Estimates, from a fitted model

Columns: ML-estimated thermal conductivity λ [W m⁻¹ K⁻¹]; ML-estimated formation enthalpy [eV/atom]
Zr$_{0.4}$Sn$_{0.6}$Se$_3$: 1.38, -0.74
Bi$_{0.9}$Sb$_{0.1}$SeI: 0.60, -0.35
Ti2EuO5: 2.52, -3.41
CaCoSiO4 (Pnma): 3.20, -2.77
NiCuSb: 52, -0.17
Zn$_4$SiAs$_4$: 2.45, -0.28
YAlCuTe$_3$: 1.24, -0.87
S0.59Se0.41: 1.75, 0.00
Sb0.58Bi1.32Sn0.02S3.08: 0.71, -0.30
Zr0.6Ti0.4CoSb: 12.1, -0.72
Rb2NaBe4F11: 1.50, -3.44
YZn$_6$As$_5$: 2.28, -0.49
CrSnTe$_3$: 1.20, -0.31
Ga$_6$Hg$_3$PbBi$_2$Se$_{16}$: 0.51, -0.53
Co4BaCsAs4: 10.0, -0.52
ZnFeP$_2$O$_7$: 2.56, -2.26
Cs3Sb2I6Cl3: 0.276, -1.16
Er$_6$O$_{25}$Sn$_2$Ti$_6$: 1.64, -3.38
CGe: 536, 0.12
SbTiPd (F$\bar{4}$3m, no. 216): 3.43, -0.63
K4SrS3O12: 1.15, -2.22
monoclinic B3 Ba4 Er1 O10 (Cm): 1.58, -3.22
Sr(HO)$_2$: 8.1, -2.01
Pd$_{0.4}$Os$_{0.6}$Cl$_{3.1}$ (P6$_3$/mcm, no. 193): 2.03, -0.61
Mg$_2$Ge$_{0.88}$Si$_{0.12}$ (Fm$\bar{3}$m, no. 225): 4.06, -0.34
Ba$_2$SnGeO$_6$: 6.6, -2.59
KPHo: 10.0, -0.95
Na4Tl3As3Pd2S10: 0.77, -0.61
Ge$_{0.91}$Sn$_{0.09}$: 7.0, 0.00
Sr0.79Ca0.21CuO2: 3.15, -1.96
PdNiSb: 24.6, -0.38
SrICaLaS$_3$: 1.30, -2.31